Sr3N2 (R-3c), (01-12) surface, from the bulk band edges; ML-r2SCAN; IP: 2.7 eV
In impurity in Cu at T = 500 K; ML-r2SCAN; intergranular segregation free energy: -0.6 eV